Estimated by a model fitted to DFT

ML-predicted HSE06 run on m-HfO2, complex of W replacing a Hf atom and a Cu interstitial finished: fixed-charge binding energy (q = -2) = 0.69 eV
surrogate r2SCAN run on Sc2O3 in Ia-3, S(i) with charge +2, bixbyite finished: kinetic barrier to long-range diffusion = 1.86 eV
ML-estimated HSE06 run on wurtzite AlN, chlorine at a nitrogen site next to silicon on the nitrogen site (remark: shallow levels aren't counted) finished: transition level above valence band (+5/+4) = 0.26 eV
surrogate HSE06 run on 4H-SiC, substitutional Ag on the C sublattice paired with a Ti_C substitution (remark: shallow levels aren't counted) finished: transition level above valence band (+2/+1) = 0.64 eV
ML-predicted HSE06 run on monoclinic ZrO2 in P21/c, complex of As in place of one Zr atom and a Lu atom occupying a Zr site (remark: shallow levels aren't counted) finished: -2/-4 charge-state transition energy above the VBM = 4.8 eV
ML-HSE06 run on cubic Y2O3 in Ia-3, Cl_O-Cl_O pair (remark: shallow levels aren't counted) finished: (-1/-2) level measured from the valence band maximum = 5.65 eV
surrogate HSE06 run on α-Al2O3, iron on the aluminum site beside chlorine at an oxygen site finished: binding energy, neutral complex from neutral partners = 4.89 eV
ML-estimated r2SCAN run on rutile TiO2, O-site Cl with an adjacent O vacancy in charge state +1 finished: migration energy = 2.44 eV
estimated HSE06 run on β-Ga2O3 in C2/m, N on O's site next to interstitial N finished: binding energy (positive if they attract) (N_O(+2) + N_i(+2) → N_O–N_i(+4)) = 0.22 eV
estimated r2SCAN run on SnO2, interstitially diffusing Nb in the +2 charge state, rutile finished: migration barrier = 1.33 eV
ML-estimated HSE06 run on wurtzite GaN in P63mc, nearest-neighbor pair of phosphorus replacing a nitrogen atom and bromine replacing a nitrogen atom (remark: shallow levels aren't counted) finished: +2/0 level below the conduction band minimum = 0.33 eV
estimated HSE06 run on beta-Si3N4, Zr_Si-C_i complex finished: binding energy (positive if they attract) (Zr_Si(0) + C_i(-2) → Zr_Si–C_i(-2)) = 1.48 eV
ML-HSE06 run on Hf0.5Zr0.5O2 in hafnia's polar orthorhombic form, with Hf and Zr in alternate (001) planes, Mg at a Zr site paired with the O vacancy (remark: shallow levels aren't counted) finished: transition level above valence band (-2/-4) = 5.45 eV
estimated HSE06 run on romarchite (SnO), C on O's site next to a vacancy of Sn finished: equilibrium binding energy at mid-gap = 3.1 eV
ML-estimated HSE06 run on Ge-I, F_i-Fe_i pair finished: neutral-state association energy = 1.06 eV
surrogate HSE06 run on zinc-blende ZnTe, F on the Te site next to a vacancy on the Zn site finished: binding energy of the neutral pair = 2.53 eV
surrogate HSE06 run on bulk 2H-MoS2, nearest-neighbor pair of Re in place of one Mo atom and Re in place of one Mo atom finished: fixed-charge binding energy (q = +1) = 0.03 eV
ML-predicted HSE06 run on rhombohedral LaAlO3, one C atom in place of a host O atom in the first coordination shell of Ti at a site normally held by La (remark: shallow levels aren't counted) finished: +3/+1 charge-state transition energy above the VBM = 2.82 eV
ML-predicted HSE06 run on c-Si, complex of a Co interstitial and a Li interstitial finished: binding energy (positive if they attract) (Co_i(0) + Li_i(+1) → Co_i–Li_i(+1)) = 0.13 eV
ML-predicted HSE06 run on wurtzite BeO, V_O-Cr_i complex (remark: shallow levels aren't counted) finished: CBM-referenced depth of ε(0/-2) = 2.22 eV
estimated HSE06 run on α-quartz SiO2, H_i-K_i complex finished: binding energy (positive if they attract) (H_i(-1) + K_i(+1) → H_i–K_i(0)) = 1.84 eV
ML-predicted HSE06 run on zinc-blende InP, B on the In site next to a V_In vacancy (remark: shallow levels aren't counted) finished: -1/-2 ionization level above the VBM = 0.7 eV
surrogate HSE06 run on tetragonal SrTiO3 in I4/mcm, 1NN complex of one Na atom in an interstitial position with Si substituting for O (remark: shallow levels aren't counted) finished: ε(+5/+1) referenced to the valence band edge = 2.27 eV
surrogate HSE06 run on zinc-blende GaSb, one Mg atom in place of a host Ga atom and the Si-on-Sb substitution side by side finished: association energy for Mg_Ga(-1) + Si_Sb(-1) + h⁺ → Mg_Ga–Si_Sb(-1) = -0.04 eV